{"compound": "Ru2Si/Ge (001)", "method": "ML-r2SCAN with HSE06 band edges", "remark": "this method failed a lab check", "p-type Schottky barrier [eV]": 0.02}
{"compound": "Y3Au2/ZnO (0001)", "method": "ML-r2SCAN with HSE06 band edges", "remark": "this method failed a lab check", "p-type Schottky barrier [eV]": 2.84}
{"compound": "Ti3Au/GaN (0001)", "method": "ML-r2SCAN with HSE06 band edges", "remark": "this method failed a lab check", "p-type Schottky barrier [eV]": 2.59}
{"compound": "RhSn2/CdTe (110)", "method": "ML-r2SCAN with HSE06 band edges", "remark": "this method failed a lab check", "p-type Schottky barrier [eV]": 0.94}
{"compound": "NbAu2 on In2AsP(001)", "method": "ML-r2SCAN with HSE06 band edges", "remark": "this method failed a lab check", "p-type Schottky barrier [eV]": 0.76}
{"compound": "TaSi2/SiGe (001)", "method": "ML-r2SCAN with HSE06 band edges", "remark": "this method failed a lab check", "p-type Schottky barrier [eV]": 0.34}
{"compound": "HfIr3/GaSb (001)", "method": "ML-r2SCAN with HSE06 band edges", "remark": "this method failed a lab check", "p-type Schottky barrier [eV]": 0.12}
{"compound": "TiB/N-terminated diamond (001)", "method": "ML-r2SCAN with HSE06 band edges", "remark": "this method failed a lab check", "p-type Schottky barrier [eV]": 1.92}
{"compound": "ZrRu2/H-terminated diamond (110)", "method": "ML-r2SCAN with HSE06 band edges", "remark": "this method failed a lab check", "p-type Schottky barrier [eV]": 1.00}
{"compound": "RhGa/GaN (0001)", "method": "ML-r2SCAN with HSE06 band edges", "remark": "this method failed a lab check", "p-type Schottky barrier [eV]": 2.20}
{"compound": "La2Ni3/InAs (001)", "method": "ML-r2SCAN with HSE06 band edges", "remark": "this method failed a lab check", "p-type Schottky barrier [eV]": 0.91}
{"compound": "Ta2AlC on H-terminated diamond(110)", "method": "ML-r2SCAN with HSE06 band edges", "remark": "this method failed a lab check", "p-type Schottky barrier [eV]": 0.29}
{"compound": "CuTe/diamond (111)", "method": "ML-r2SCAN with HSE06 band edges", "remark": "this method failed a lab check", "p-type Schottky barrier [eV]": 1.37}
{"compound": "TiAl3/O-terminated diamond (111)", "method": "ML-r2SCAN with HSE06 band edges", "remark": "this method failed a lab check", "p-type Schottky barrier [eV]": 2.01}
{"compound": "NiAl on SiGe(110)", "method": "ML-r2SCAN with HSE06 band edges", "remark": "this method failed a lab check", "p-type Schottky barrier [eV]": 0.39}
{"compound": "IrSn2/InGaAs2 (110)", "method": "ML-r2SCAN with HSE06 band edges", "remark": "this method failed a lab check", "p-type Schottky barrier [eV]": 0.46}
{"compound": "VPd3/GaN (10-10)", "method": "ML-r2SCAN with HSE06 band edges", "remark": "this method failed a lab check", "p-type Schottky barrier [eV]": 2.14}
{"compound": "Pd3Pb on InAlAs2(001)", "method": "ML-r2SCAN with HSE06 band edges", "remark": "this method failed a lab check", "p-type Schottky barrier [eV]": 0.72}
{"compound": "CoSn2 on ZnO(10-10)", "method": "ML-r2SCAN with HSE06 band edges", "remark": "this method failed a lab check", "p-type Schottky barrier [eV]": 2.50}
{"compound": "ZrN/c-BN (110)", "method": "ML-r2SCAN with HSE06 band edges", "remark": "this method failed a lab check", "p-type Schottky barrier [eV]": 3.09}
{"compound": "Hf3Rh5 on AlGaSb2(110)", "method": "ML-r2SCAN with HSE06 band edges", "remark": "this method failed a lab check", "p-type Schottky barrier [eV]": 0.41}
{"compound": "Co2Si/Si (111), with As segregation", "method": "ML-r2SCAN with HSE06 band edges", "remark": "this method failed a lab check", "p-type Schottky barrier [eV]": 0.72}
{"compound": "Gd on diamond(001)", "method": "ML-r2SCAN with HSE06 band edges", "remark": "this method failed a lab check; 4f levels left out", "p-type Schottky barrier [eV]": 1.17}
{"compound": "V3Rh on α-Ga2O3(0001)", "method": "ML-r2SCAN with HSE06 band edges", "remark": "this method failed a lab check", "p-type Schottky barrier [eV]": 4.49}
{"compound": "Sc3Si5/diamond (111)", "method": "ML-r2SCAN with HSE06 band edges", "remark": "this method failed a lab check", "p-type Schottky barrier [eV]": 1.22}
{"compound": "IrSn2/F-terminated diamond (001)", "method": "ML-r2SCAN with HSE06 band edges", "remark": "this method failed a lab check", "p-type Schottky barrier [eV]": 4.05}
{"compound": "VAu2/AlP (001)", "method": "ML-r2SCAN with HSE06 band edges", "remark": "this method failed a lab check", "p-type Schottky barrier [eV]": 1.48}
{"compound": "Zr2Rh/InAlAs2 (110)", "method": "ML-r2SCAN with HSE06 band edges", "remark": "this method failed a lab check", "p-type Schottky barrier [eV]": 0.98}
{"compound": "ZrIr3/Si (001)", "method": "ML-r2SCAN with HSE06 band edges", "remark": "this method failed a lab check", "p-type Schottky barrier [eV]": 0.61}
{"compound": "ScPt/ZnO (0001)", "method": "ML-r2SCAN with HSE06 band edges", "remark": "this method failed a lab check", "p-type Schottky barrier [eV]": 3.04}
{"compound": "TaTe2/CdZnTe2 (110)", "method": "ML-r2SCAN with HSE06 band edges", "remark": "this method failed a lab check", "p-type Schottky barrier [eV]": 0.64}
{"compound": "ScAl3/4H-SiC (0001)", "method": "ML-r2SCAN with HSE06 band edges", "remark": "this method failed a lab check", "p-type Schottky barrier [eV]": 2.01}